# ML estimates for real and hypothetical materials (not first-principles results)

With ML-r2SCAN with HSE06 band edges, we obtain for a substitutional N impurity at the O site (N<sub>O</sub>) in Ba1 K1 O4 Sb1 (No. 129) (remark: further charges may be stable) an acceptor level (0/-) above E<sub>v</sub> of 2.30 eV.
Calculations on a-Nb<sub>22</sub>B<sub>19</sub>P<sub>59</sub> (at.%) with ML-DFT (r2SCAN) (remark: a learned potential made the glass) yield a volumetric mass density of 4.67 g/cc.
With ML-DFT (r2SCAN), we obtain for Al4 Ba1 Be1 Ca1 O9 (No. 198) an ε<sub>s</sub> of 9.4.
Calculations on Te4 V3 (No. 176) with ML-r2SCAN+rVV10 yield an E<sub>f</sub> of -0.55 eV atom⁻¹.